Estimates from a network trained on simulations for materials that may not exist (not first-principles results).

According to ML-r2SCAN meta-GGA, KLiCuF$_6$ in P312, No. 149 has an estimated bandgap energy of 0.37 eV. At the ML-r2SCAN meta-GGA level, BaIn$_{11}$Sn$_2$Rh$_2$Au$_2$ in P$\bar{6}$m2, No. 187 shows a heat of formation of -0.34 eV per atom.